Estimates, from a fitted model

For each compound: ML-estimated enthalpy of formation from the elements [eV/atom]; ML-estimated highest optical phonon frequency [cm-1]; ML-estimated bulk modulus [GPa]
Sr<sub>5</sub>Ta<sub>2</sub>O<sub>10</sub> | -3.27 791 110
CrBr4 (I41/amd) | -0.85 302 14
KLuCs2I6 (Fm-3m) | -1.73 157 12
Ho<sub>3</sub>Al<sub>5</sub>Pt<sub>4</sub> | -1.12 343 130
ReAg<sub>2</sub>Br<sub>6</sub> | -0.50 240 23
CrNbTe4 | -0.43 269 38
TlFe<sub>7</sub> | 0.11 299 120
Ca<sub>3</sub>Ga<sub>6</sub>Ge<sub>2</sub>O<sub>16</sub> | -2.48 857 110
Ni8B3 | -0.25 648 240
PrFe<sub>2</sub> (Imma, orthorhombic) | -0.02 243 80
Rb<sub>2</sub>W<sub>2</sub>O<sub>7</sub> | -2.31 956 54
Ba<sub>3</sub>Cr<sub>4</sub>Si<sub>3</sub>O<sub>15</sub> | -2.95 984 110
Y<sub>3</sub>Mo | -0.01 182 57
CoNb | -0.18 285 220
CrGe<sub>6</sub> | 0.02 280 90
EuSbO<sub>3</sub> | -2.53 606 90